{"formula": "interface between AuBi and Al2O3", "xc": "ML-r2SCAN", "remark": "a learned potential made the glass", "W_sep (unrelaxed) [J m-2]": 0.3}